crystal, theory, remark, result
CuZr on an amorphous ZrO2 substrate, ML-r²SCAN, a learned potential made the glass, work of separation with slabs frozen at the interface geometry 3.72 J/m²
interface between Fe(110) and monazite-structured LaPO4(001), ML-r2SCAN+rVV10, this method failed a lab check, interfacial work of separation 1.05 J/m²